| formula | method | remark | interface separation energy [J m-2] |
|---|---|---|---|
| Ag2SiO3(010)/SnO(001) | ML-r2SCAN+rVV10 | this method failed a lab check | 1.06 |
| Cmcm YSi(010) on P63/mmc WS2(0001) | ML-r2SCAN+rVV10 | this method failed a lab check | 0.93 |
| R-3m Ge4As2Te7(0001) on P-4m2 Si3Ge(112) [diamond structure (110)] | ML-r2SCAN+rVV10 | this method failed a lab check | 0.83 |
| Sr3Sn2O7(100)/ScAl3N4(010) [wurtzite (11-20)] | ML-r2SCAN+rVV10 | this method failed a lab check | 1.86 |
| ScTaO4(110)/GaAs(111)A, coincidence cell 4 | ML-r2SCAN+rVV10 | this method failed a lab check | 0.83 |
| Nb3S4(10-10)/α-W(110) | ML-r2SCAN+rVV10 | this method failed a lab check | 2.46 |
| LaCuO3(10-14)/cubic ZrSe2(110) | ML-r2SCAN+rVV10 | this method failed a lab check | 1.58 |
| NiS(11-20)/SrCl2(111) | ML-r2SCAN+rVV10 | this method failed a lab check | 0.33 |
| InS(101)/SnS2(0001) | ML-r2SCAN+rVV10 | this method failed a lab check | 0.29 |
| TiN(100)/RuAs2(010) | ML-r2SCAN+rVV10 | this method failed a lab check | 1.11 |
| TiN(100)/Ni2B(101) | ML-r2SCAN+rVV10 | this method failed a lab check | 2.69 |
| P4/mmm FePt(001) on Pmmn Cu3Sn(100) | ML-r2SCAN+rVV10 | this method failed a lab check | 3.58 |
| NdSb(100)/Li3NbO4(100) | ML-r2SCAN+rVV10 | this method failed a lab check | 0.57 |
| CaSe(100)/LuNiSb(110) | ML-r2SCAN+rVV10 | this method failed a lab check | 0.88 |
| Pm-3m RbGeI3(110) on Fm-3m TaN(100) | ML-r2SCAN+rVV10 | this method failed a lab check | 0.75 |
| Pnma CaTiO3(100) on P42/nmc ZrO2(001) | ML-r2SCAN+rVV10 | this method failed a lab check | 1.89 |
| Sb(0001)/CuInSe2(101) | ML-r2SCAN+rVV10 | this method failed a lab check | 0.33 |
| TaSe3(001)/TiS2(0001) | ML-r2SCAN+rVV10 | this method failed a lab check | 0.27 |
| Ba2ZrS4(001)/GaAs(110) | ML-r2SCAN+rVV10 | this method failed a lab check | 0.45 |
| hexagonal MoTe2(0001)/LaMg(100), coincidence cell 2 | ML-r2SCAN+rVV10 | this method failed a lab check | 1.23 |
| ThOS(001)/SrTiO3(100) | ML-r2SCAN+rVV10 | this method failed a lab check | 0.79 |
| MgV2O6(001)/Sr3As4(010) | ML-r2SCAN+rVV10 | this method failed a lab check | 0.78 |
| KZnF3(100)/CuGaS2(101) | ML-r2SCAN+rVV10 | this method failed a lab check | 0.66 |
| Pt(110)/TiO2(100) [P42/mnm] | ML-r2SCAN+rVV10 | this method failed a lab check | 1.03 |
| VN(100)/Al(111) | ML-r2SCAN+rVV10 | this method failed a lab check | 1.51 |
| Lu(0001)/SrS(100) | ML-r2SCAN+rVV10 | this method failed a lab check | 0.92 |
| Pt3Ge(112)/Bi(01-12), coincidence cell 4 | ML-r2SCAN+rVV10 | this method failed a lab check | 1.84 |
| RuAl(100)/Cu2O(110), coincidence cell 2 | ML-r2SCAN+rVV10 | this method failed a lab check | 3.62 |
| rhombohedral Al2O3(01-12)/BaSnO3(110), coincidence cell 2 | ML-r2SCAN+rVV10 | this method failed a lab check | 1.69 |
| PtAl(100)/ZrS3(001) | ML-r2SCAN+rVV10 | this method failed a lab check | 0.82 |
| Pnma NdRhO3(001) on Fm-3m YN(100) | ML-r2SCAN+rVV10 | this method failed a lab check | 1.64 |
| Pm-3m SrMg(100) on Fm-3m SrO(100) | ML-r2SCAN+rVV10 | this method failed a lab check | 0.82 |